# ML estimates (not first-principles results)

## Ni1 Rh1 Sr1 (space group P3m1, trigonal)
ML-r²SCAN results
magnetization M: 0.010 Bohr magnetons per atom